Estimates for ideal, clean interfaces

GeTe(110) [Fm3̄m]/SnF₃(111) [Fm3̄m] stack by surrogate r2SCAN+rVV10 -> work of separation W_sep 0.22 J/m2
Sc₃InN(110) [Pm3̄m]/CuAlSe₂(110) [I4̄2d] stack by surrogate r2SCAN+rVV10 (remark: this method failed a lab check: work of separation) -> work of separation W_sep 1.78 J/m2
NdPt₂(110) [Fd3̄m]/NaInS₂(101̄4) [R3̄m] stack by surrogate r2SCAN+rVV10 (remark: this method failed a lab check: work of separation) -> work of separation W_sep 1.47 J/m2
P-3m1 Ag2BaS2(0001) on Pbam Ca2SnO4(010) by surrogate r2SCAN+rVV10 -> work of separation W_sep 0.96 J/m2
Ta₃N₅(001) [Cmcm]/KAgO(110) [I4/mmm] stack by surrogate r2SCAN+rVV10 -> work of separation W_sep 1.55 J/m2
Si₃N₄(0001) (α-silicon nitride type) covered by Hf(0001) by surrogate r2SCAN+rVV10 (remark: this method failed its lab check) -> work of separation W_sep 3.4 J/m2
Fd-3m HfW2(111) on P6/mmm LaZn5(0001) by surrogate r2SCAN+rVV10 -> work of separation W_sep 4.48 J/m2
HfMo₂(100) [Fd3̄m]/Na₃AgO₂(001) [Ibam] stack by surrogate r2SCAN+rVV10 (remark: this method failed a lab check: work of separation) -> work of separation W_sep 2.49 J/m2
P63/mcm Hf5Si3(10-11) on P-4m2 AlInP2(100) [zincblende (110)] by surrogate r2SCAN+rVV10 (remark: this method failed a lab check: work of separation) -> work of separation W_sep 2.19 J/m2
NbGa₃(101) [I4/mmm]/CuS(0001) [P6₃/mmc] stack by surrogate r2SCAN+rVV10 -> work of separation W_sep 1.78 J/m2
VB(111) [Cmcm]/PaIr₃(110) [Pm3̄m] stack by surrogate r2SCAN+rVV10 -> work of separation W_sep 4.96 J/m2
Pm(0001) [P6₃/mmc]/Ir₃Si(001) [I4/mcm] stack by surrogate r2SCAN+rVV10 -> work of separation W_sep 4.46 J/m2
LaRh(010) [Cmcm]/ZnF₂(110) [P4₂/mnm] stack by surrogate r2SCAN+rVV10 (remark: this method failed a lab check: work of separation) -> work of separation W_sep 1.43 J/m2
AlTi₄N₃(0001) [P6₃/mmc]/InSe(0001) [R3m] stack by surrogate r2SCAN+rVV10 (remark: this method failed a lab check: work of separation) -> work of separation W_sep 2.37 J/m2
CuAu(001) [P4/mmm]/Tl(101̄0) [P6₃/mmc] stack by surrogate r2SCAN+rVV10 -> work of separation W_sep 1.93 J/m2
Ta₃B₂(100) [P4/mbm]/Ag(110) [Fm3̄m] stack by surrogate r2SCAN+rVV10 -> work of separation W_sep 2.63 J/m2
Pm-3m ScPt3(111) on Pm-3m FeCo(110) by surrogate r2SCAN+rVV10 -> work of separation W_sep 3.84 J/m2
TbHg(111) [Pm3̄m]/Ti₂O₃(0001) [R3̄c] stack by surrogate r2SCAN+rVV10 -> work of separation W_sep 3.08 J/m2
Ta₅Si₃(110) [I4/mcm]/ScNi₂(111) [Fd3̄m] stack by surrogate r2SCAN+rVV10 -> work of separation W_sep 4.53 J/m2
BaNbO₃(111) [Pm3̄m]/Pd₃P₂S₈(0001) [P3̄m1] stack by surrogate r2SCAN+rVV10 (remark: this method failed a lab check: work of separation) -> work of separation W_sep 0.74 J/m2
BAs(110) [F4̄3m]/Bi₂Al₄O₉(100) [Pbam] stack by surrogate r2SCAN+rVV10 -> work of separation W_sep 0.48 J/m2
HfC(100) [Fm3̄m]/TiSi₂(010) [Cmcm] stack by surrogate r2SCAN+rVV10 -> work of separation W_sep 2.7 J/m2
TmTl(100) [Pm3̄m]/Ti₃O(0001) [P3̄1c] stack by surrogate r2SCAN+rVV10 -> work of separation W_sep 3.35 J/m2
Pt(100) [Fm3̄m]/KMgF₃(100) [Pm3̄m] stack by surrogate r2SCAN+rVV10 (remark: this method failed a lab check: work of separation) -> work of separation W_sep 0.61 J/m2